Surrogate-model predictions

surrogate r2SCAN+rVV10 run on film of WC(11-20) on Ba3SiO5(110) (remark: this method failed a lab check: work of separation) finished: ideal work of separation = 1.98 J/m^2
surrogate r2SCAN+rVV10 run on film of Ta2Si(112) on BiTi8O7(010) finished: ideal work of separation = 2.79 J/m^2